Surrogate-model predictions

CuAu(101) on LaB6(111) (calcium hexaboride structure); ML-predicted r2SCAN+rVV10 (remark: this method has passed no lab check, and failed one on pairs that react); W$_{sep}$ 1.65 J m-2
Ca(111)/VN(001) (rock salt type) interface; ML-predicted r2SCAN+rVV10 (remark: this method has passed no lab check, and failed one on pairs that react); W$_{sep}$ 1.56 J m-2
Pt(111) on a FePt(001) substrate; ML-predicted r2SCAN+rVV10; W$_{sep}$ 5.05 J m-2
Ta$_{2}$B(001) on a Nb$_{3}$Ge(100) substrate; ML-predicted r2SCAN+rVV10; W$_{sep}$ 4.56 J m-2
LaGa$_{2}$(10$\bar{1}$1) on a TaIrTe$_{4}$(001) substrate; ML-predicted r2SCAN+rVV10; W$_{sep}$ 0.76 J m-2
SrS(100) on a Rb$_{2}$Te(111) substrate; ML-predicted r2SCAN+rVV10; W$_{sep}$ 0.21 J m-2
P63/mmc Hf3Al3C5(0001) on Fm-3m Co(100); ML-predicted r2SCAN+rVV10; W$_{sep}$ 3.52 J m-2
TaN(11$\bar{2}$0) (P$\bar{6}$2m) on a NbIr$_{3}$(100) substrate; ML-predicted r2SCAN+rVV10; W$_{sep}$ 3.82 J m-2
Ta$_{2}$B(001) on a Li$_{3}$NbO$_{4}$(100) substrate; ML-predicted r2SCAN+rVV10 (remark: this method failed a lab check: work of separation); W$_{sep}$ 1.97 J m-2
NbC(100) on a Nb$_{2}$GaC(0001) substrate; ML-predicted r2SCAN+rVV10; W$_{sep}$ 4.11 J m-2
Ru(0001) on an InGaAs$_{2}$(100) [zincblende (110)] substrate; ML-predicted r2SCAN+rVV10 (remark: this method failed a lab check: work of separation); W$_{sep}$ 2.7 J m-2
P4/mmm NbIr(101) on Fd-3m MgCu2(100); ML-predicted r2SCAN+rVV10; W$_{sep}$ 3.31 J m-2
NiGe(001) on a fcc Co(100) substrate; ML-predicted r2SCAN+rVV10; W$_{sep}$ 3.46 J m-2
SmRh(111) on a BiI$_{3}$(0001) substrate; ML-predicted r2SCAN+rVV10 (remark: this method failed a lab check: work of separation); W$_{sep}$ 1.42 J m-2
VRh$_{3}$(100) on a ZrSi$_{2}$(010) substrate; ML-predicted r2SCAN+rVV10; W$_{sep}$ 5.91 J m-2
MoP$_{2}$(010) on a BaAgSb(10$\bar{1}$2) substrate; ML-predicted r2SCAN+rVV10 (remark: this method failed a lab check: work of separation); W$_{sep}$ 1.18 J m-2
HoHg(100) on a Zr$_{3}$GeO$_{8}$(101) substrate; ML-predicted r2SCAN+rVV10 (remark: this method failed a lab check: work of separation); W$_{sep}$ 2.82 J m-2
Pnma NiSi(011) on Ibam Ba2ZnAs2(110); ML-predicted r2SCAN+rVV10 (remark: this method failed a lab check: work of separation); W$_{sep}$ 1.36 J m-2
P6/mmm NdGa2(0001) on I-42m Zr3GeO8(001); ML-predicted r2SCAN+rVV10 (remark: this method failed a lab check: work of separation); W$_{sep}$ 2.76 J m-2
PrAlO$_{3}$(01$\bar{1}$2) on a TmOI(001) substrate; ML-predicted r2SCAN+rVV10; W$_{sep}$ 0.7 J m-2
CuS(0001) on a GaP(111)A substrate; ML-predicted r2SCAN+rVV10 (remark: this method failed a lab check: work of separation); W$_{sep}$ 1.15 J m-2
V$_{6}$C$_{5}$(0001) on a Mg$_{3}$NF$_{3}$(100) substrate; ML-predicted r2SCAN+rVV10 (remark: this method failed a lab check: work of separation); W$_{sep}$ 1.15 J m-2
Mo(110) on RhSi(110) (FeSi structure); ML-predicted r2SCAN+rVV10 (remark: this method has passed no lab check, and failed one on pairs that react); W$_{sep}$ 4.04 J m-2
Ti$_{3}$InN(110) on a FeSe$_{2}$(010) substrate; ML-predicted r2SCAN+rVV10 (remark: this method failed a lab check: work of separation); W$_{sep}$ 3.2 J m-2